Calculated results with some random noise added

Formula & Symmetry & System & Theory & Remark & Result \\
\hline
wurtzite GaN & - & Mn_Ga-P_N pair & approximate HSE06 & - & binding energy associated with Mn_Ga(0) + P_N(0) → Mn_Ga–P_N(0) 0.66 eV \\
4H-SiC & P63mc & P at a Si site beside F replacing a C atom & approximate HSE06 & - & +2/+1 ionization level above the VBM 2.01 eV \\
zinc-blende BN & - & single B vacancy paired with Si substituting for B at nearest-neighbour distance & approximate HSE06 & v_B(-3) may not be converged & complex binding energy, Si_B(+1) + v_B(-3) → Si_B–v_B(-2) 2.99 eV \\
monoclinic HfO2 & - & interstitial Li beside an In_Hf substitution & approximate HSE06 & some electrons of In_Hf–Li_i(-2) may be the host's own & energy of the 0/-2 transition above the valence band top 5.31 eV \\
alpha-Al2O3 & - & nearest-neighbour pair of the N-on-O substitution and a single Zn atom replacing Al & approximate HSE06 & - & 0/-1 thermodynamic level (from VBM) 1.37 eV \\
zinc-blende GaAs & - & Ga on As's site next to Ga on As's site & approximate HSE06 & - & energy gain upon Ga_As(0) + Ga_As(0) → Ga_As–Ga_As(0) 0.57 eV \\
α-quartz SiO2 & P3221 & nearest-neighbour configuration of the C_Si substitutional defect and the O interstitial & approximate HSE06 & - & (+1/0) level measured from the valence band maximum 1.41 eV \\
wurtzite AlN & P63mc & Ge on the Al site paired with the N vacancy & approximate HSE06 & - & +1/0 ionization level above the VBM 3.66 eV \\
cubic Y2O3 & - & nearest-neighbour configuration of a single Y vacancy and the Ge-on-Y substitution & approximate HSE06 & Ge_Y–v_Y(-4) may not be converged & ε(-2/-4) above the valence band maximum 4.88 eV \\
C & Fd-3m & Ge occupying one C site paired with B substituting for C at nearest-neighbour distance & approximate HSE06 & - & binding energy for E_F pinned at the conduction band's bottom -1.16 eV \\
beta-Si3N4 & P63/m & Mg_Si-Si_N complex & approximate HSE06 & - & binding energy for Mg_Si(-2) + Si_N(-1) → Mg_Si–Si_N(-3) -0.87 eV \\
beta-Ga2O3 & C2/m & Be on Ga's site next to Fe on Ga's site & approximate HSE06 & - & binding energy (attraction positive) for Be_Ga(0) + Fe_Ga(0) → Be_Ga–Fe_Ga(0) 0.47 eV \\
InGaZnO4 & P2/m & 1NN complex of Zn on the Ga sublattice with W on the In sublattice, an ordered alloy & approximate HSE06 & W_In(+3) may not be converged & Fermi-level-dependent binding energy at the valence band's top 0.35 eV \\
zinc-blende InP & - & N_P-P_In pair & approximate HSE06 & - & transition level below conduction band (+2/0) 0.94 eV \\
HfZrO4 & Pc & Ti_Hf substitutional defect as a nearest neighbour of the Y-on-Hf substitution, an ordered alloy & approximate HSE06 & - & location of ε(0/-1) above the valence band edge 0.34 eV \\
diamond-cubic Ge & - & gallium substituting for germanium paired with substitutional indium on the germanium sublattice & approximate HSE06 & - & binding energy (positive if they attract) (Ga_Ge(-1) + In_Ge(-1) + h⁺ → Ga_Ge–In_Ge(-1)) 0.02 eV \\
WSe2 & P63/mmc & interstitial Si atom with charge +2, bulk 2H & approximate HSE06 & - & energy barrier for diffusion (excluding formation) (within the (0 0 1) plane) 1.04 eV \\